Estimates from a network trained on simulations for possibly hypothetical materials.

Li4MgZnGe4Te8 (I-42d); ML-DFT (r2SCAN); predicted band gap E_g: 1.3 eV
InNd2La2Ge2As (#11); ML-DFT (r2SCAN); Drude plasma frequency: 2.1 eV
MnAc2BaS5 (#140); ML-DFT (r2SCAN); clamped-ion permittivity ε_∞ computed with the r2SCAN functional: 6.0
Fe2Hf (#139); ML-DFT (r2SCAN); Drude plasma frequency: 4.6 eV
BaSnO3/PbHfO3 heterostructure, coherently strained to (001)-oriented La0.5Bi0.5InO3; an ML model of a dielectric-dependent hybrid with spin–orbit coupling (remark: this method failed a lab check); conduction band offset ΔE_c (positive if lower in BaSnO3): 1.5 eV
In5Mg2Sc (#139), scandium diffusing interstitially, path: the easiest; ML-r2SCAN on a learned potential's paths; migration barrier E_m: 0.7 eV
Cd2S3Br4 (#164); ML-r2SCAN+D4; E_f: -0.6 eV/atom
MoCuO4 (#216); ML-DFT (PBEsol); G: 9 GPa